{"formula": "AcBe₂LiO₄", "sg": "I4̄2m, tetragonal", "case": "temperature: 300", "xc": "ML-r²SCAN", "mean lattice thermal conductivity with one isotope of each element at 300 K by the Boltzmann equation in r2SCAN [W/(m K)]": 7}